Machine-learning estimates, not calculations

the titanium(0001)–zinc blende-structured boron nitride (110) interface was studied in surrogate r2SCAN+rVV10 (remark: this method failed its lab check), where its work of separation equals 3.65 J/m². magnesium aluminate (110) covered by niobium(110) was studied in surrogate r2SCAN+rVV10 (remark: this method failed a lab check: work of separation), where its work of separation equals 1.97 J/m². Within surrogate r2SCAN+rVV10, AlInP2(001) [zincblende (100)] covered by Ba2NF(10-14) is found to have a work of separation of 1.3 J/m². Within surrogate r2SCAN+rVV10, I4mm BaSrTi2O6(100) [perovskite (110)] on R3c BiAlO3(11-20) is found to have a work of separation of 3.03 J/m².